formula  space group  case  theory  remark  result
tetragonal Ag8Si  I4/mmm  -  ML-r2SCAN meta-GGA  -  incompressibility 106 GPa
BaCaMgCdS4  P-3m1  -  ML-r2SCAN meta-GGA  -  elastic shear modulus 25.9 GPa
YNi3/SiGe (100) interface  -  -  ML-r2SCAN meta-GGA  -  interfacial energy -0.44 J/m2
25Y2O3-51.2HfO2-23.8ZrO2 glass (mol%)  -  -  ML-r2SCAN with HSE06's shift  a learned potential made the glass; this method failed a lab check  predicted Eg (Tauc) 5.37 eV
tetragonal La8Sn5P  I-4  -  ML-r2SCAN meta-GGA  -  elastic shear modulus 26.2 GPa
WRh3/CdTe (001) interface  -  -  ML-r2SCAN meta-GGA  -  interfacial energy 1.07 J/m2
Te40Ge28Se32 glass  -  -  ML-r2SCAN+rVV10  a learned potential made the glass  Young's modulus (Y) 18.6 GPa
NbNi3/GaP (110) interface  -  -  ML-r2SCAN with HSE06 band edges  this method failed a lab check  ΦBn 1.22 eV
monoclinic Sc8SnSi7O28  Cm  Co_Sc defect  ML-r2SCAN with HSE06 band edges  further charges may be stable  trap level Et − Ev (0/-) 2.76 eV
orthorhombic AgCa2AlS4 (100) surface  Ibam  -  ML-r2SCAN meta-GGA  -  surface energy 0.48 J/m2
hexagonal Ni2NbGa (0001) surface  P63/mmc  -  ML-DFT (PBEsol)  -  surface energy 2.45 J/m2
In(101) on Sn-ended CaSnO3(010) (orthorhombic perovskite structure)  -  -  ML-r2SCAN+rVV10 with HSE06 band edges  -  ΦBn 1.01 eV
Ge0.84375Si0.15625/Si heterojunction, pseudomorphic on Si0.1875Ge0.8125(001)  -  -  ML-HSE06 + SOC  this method failed a lab check  conduction band offset ΔEc (positive if lower in Si0.15625Ge0.84375) -0.77 eV
HfSi/F-terminated diamond (110) interface  -  -  ML-r2SCAN with HSE06 band edges  this method failed a lab check  ΦBn 0.80 eV
rhombohedral CaY3Al8 (01-18) surface  R3m  -  ML-r2SCAN meta-GGA  -  surface energy 1.30 J/m2
CaMg/a-SiO2 gate stack  -  -  ML-r2SCAN meta-GGA  a learned potential made the glass; this method failed a lab check  WF_eff 3.03 eV
a-Hf0.7B0.3O1.85/SiGe stack  -  -  ML-r2SCAN with hybrid band edges  a learned potential made the glass; this method failed a lab check  conduction band offset ΔEc (positive if lower in SiGe) 2.27 eV
tetragonal La2Rh4CuGa3  P-4m2  -  ML-r2SCAN meta-GGA  -  elastic shear modulus 30.5 GPa
orthorhombic Fe2O(SO4)2 (110) surface  Cmce  -  ML-r2SCAN meta-GGA  -  ionization energy 8.05 eV
trigonal SrMg2As2  P-3m1  V_Sr defect  ML-HSE06 hybrid DFT  further charges may be stable  trap level Et − Ev (0/-) 0.05 eV
I-42d ZnSnAs2(101) on Fm-3m HfO2(110)  -  -  ML-r2SCAN+rVV10 with HSE06 band edges  -  valence band offset ΔEv (positive if lower in HfO2) 3.14 eV
Rh(001) on LaScO3(001) (orthorhombic perovskite structure)  -  -  ML-r2SCAN+rVV10 with HSE06 band edges  -  ΦBn 2.72 eV
trigonal Mg2Ti5N4 (0001) surface  P-3m1  -  ML-r2SCAN meta-GGA  -  ΔE_ads(NH3) at the r²SCAN level -0.89 eV
cubic IrSbTe  P213  O_Te defect  ML-r2SCAN with HSE06 band edges  further charges may be stable  trap level Et − Ev (+/0) 0.07 eV
Al0.5625In0.4375As/Cd0.5Zn0.5Se heterojunction, pseudomorphic on In0.125Al0.875As(001)  -  -  ML-HSE06 + SOC  this method failed a lab check  conduction band offset ΔEc (positive if lower in In0.4375Al0.5625As) -0.56 eV
amorphous Mo50Ga34B16  -  -  ML-r2SCAN meta-GGA  a learned potential made the glass; the modulus is about 15% above a fully relaxed glass's  Young's modulus (Y) 165 GPa
CdTi3N  Pm-3m  (110) surface  ML-r2SCAN meta-GGA  -  surface energy 2.35 J/m2
orthorhombic Cs6LaSb3 (031) surface  Immm  -  ML-r2SCAN meta-GGA  -  surface energy 0.20 J/m2
cubic ScRhAl4  F-43m  -  ML-r2SCAN meta-GGA  -  predicted electronic band gap 0.00 eV
monoclinic Cu8Au2Hg (31-1) surface  C2/m  -  ML-r2SCAN meta-GGA  -  surface energy 1.18 J/m2
two-layer NbF4  -  -  ML-r2SCAN+rVV10  this method failed a lab check  reversible work of separation per unit interface area 0.428 J/m2
monoclinic NiBi2  C2/m  -  ML-r2SCAN+rVV10  -  formation energy per atom 0.02 eV/atom